Neural-network predictions.

HgMgSe (P3m1, No. 156) was studied in ML-r2SCAN+rVV10, where its average phonon frequency equals 130 cm-1.